Within ML-DFT-r2SCAN, TiPd₂F₈ (space group C2/m, monoclinic) is found to have an electron mass (along c) of 2.7 m_e.
Within ML-r2SCAN+rVV10, Tb(SO3)Cl (space group Pnma) is found to have an electron mass (along c) of 7 m_e.